monoclinic Sc₆P₂Se₃ (C2/m) was studied in ML-r²SCAN, where its θ_Debye equals 425 K. Within ML-r²SCAN, tetragonal Rb₃CoGd (I4mm) is found to have a θ_Debye of 110 K.